Values estimated by a neural network (not calculations).

Crystal & Space group & Case & Method & Remark & Trap level E$_{t}$ − E$_{v}$ (+/0) [eV] \\
\hline
BaSrHgAs$_{2}$ & Cmc2$_{1}$, No. 36 & barium self-interstitial & ML-DD-RSH-CAM & further charges may be stable & 0.71 \\
selenium (Se) & P3$_{1}$21, No. 152 & substitutional fluorine & ML-HSE06 hybrid DFT & further charges may be stable & 0.30 \\
Sr3AlP3 & Cmce & Ge on Al's site & ML-r2SCAN+rVV10 with HSE06 band edges & further charges may be stable & 1.56 \\
AgAlSe2 & I-42d & Se on Al's site & ML-r2SCAN+rVV10 with HSE06 band edges & further charges may be stable & 0.72 \\
Rb$_{4}$MgU$_{3}$O$_{12}$ & Im$\bar{3}$m, No. 229 & substitutional manganese impurity at the magnesium site & ML-HSE06 hybrid DFT & further charges may be stable & 1.75 \\
Sr2GeSiAs4 & I-4 & As vacancy & ML-r2SCAN with HSE06 band edges & further charges may be stable & 0.43 \\
Ca6N3ICl2 & P-3m1 & Cl vacancy & ML-DD-RSH-CAM & further charges may be stable & 2.69 \\
bismuth triiodide (BiI$_{3}$) & P$\bar{3}$1m, No. 162 & substitutional selenium impurity at the bismuth site & ML-HSE06 hybrid DFT & further charges may be stable & 1.14 \\
BaZn2Si2O7 & Cmcm & N on O's site & ML-r2SCAN with HSE06 band edges & further charges may be stable & 0.63 \\
Ca$_{2}$ZnP$_{2}$ & P3m1, No. 156 & zinc antisite on the phosphorus site & ML-HSE06 hybrid DFT & further charges may be stable & 0.59 \\
La3GaO6 & Cmc21 & Si on Ga's site & ML-HSE06 hybrid DFT & further charges may be stable & 4.95 \\
ZnSiAsP & I212121 & B on Si's site & ML-DD-RSH-CAM & further charges may be stable & 0.04 \\
Cd$_{2}$HfO$_{4}$ & C2/m, No. 12 & substitutional lithium impurity at the cadmium site & ML-DD-RSH-CAM & further charges may be stable & 1.16 \\
defect-spinel aluminum sulfide & - & substitutional chlorine impurity at the sulfur site & ML-r2SCAN with HSE06 band edges & further charges may be stable & 2.51 \\
Ra$_{3}$Sc$_{4}$O$_{9}$ & R$\bar{3}$m, No. 166 & oxygen monovacancy & ML-r2SCAN with HSE06 band edges & further charges may be stable & 3.85 \\
lutetium niobate (LuNbO$_{4}$) & C2/c, No. 15 & substitutional fluorine impurity at the oxygen site & ML-HSE06 hybrid DFT & further charges may be stable & 4.05 \\
ordered Mg$_{0.75}$Hg$_{0.25}$O & Cmmm, No. 65 & substitutional nitrogen impurity at the oxygen site & ML-HSE06 hybrid DFT & further charges may be stable & 0.59 \\
CaY$_{2}$Ag$_{2}$O$_{5}$ & Pca2$_{1}$, No. 29 & oxygen self-interstitial & ML-DD-RSH-CAM & further charges may be stable & 0.94 \\
TlPt$_{2}$Se$_{3}$ & P$\bar{3}$m1, No. 164 & substitutional nitrogen impurity at the selenium site & ML-r2SCAN with HSE06 band edges & further charges may be stable & 0.04 \\
C8H13NO3S & P21 & N vacancy & ML-DD-RSH-CAM & further charges may be stable & 2.15 \\
BaZnP2O7 & P-1 & N on O's site & ML-r2SCAN with HSE06 band edges & further charges may be stable & 0.50 \\
BaHfN$_{2}$ & R$\bar{3}$m, No. 166 & substitutional sulfur impurity at the nitrogen site & ML-r2SCAN with HSE06 band edges & further charges may be stable & 1.02 \\
ordered Mg$_{0.25}$Cd$_{0.75}$Te & P$\bar{4}$3m, No. 215 & substitutional lanthanum impurity at the cadmium site & ML-HSE06 hybrid DFT & further charges may be stable & 2.00 \\
CuNb3O8 & P21/c & Nb on Cu's site & ML-DD-RSH-CAM & further charges may be stable & 1.81 \\